Estimated by a model fitted to DFT

wurtzite GaN (P6_3mc), yttrium dopant on a gallium site next to an yttrium dopant on a gallium site (Y_Ga–Y_Ga) | surrogate HSE06 | binding energy (positive if they attract) (Y_Ga(0) + Y_Ga(0) → Y_Ga–Y_Ga(0)): -0.11 eV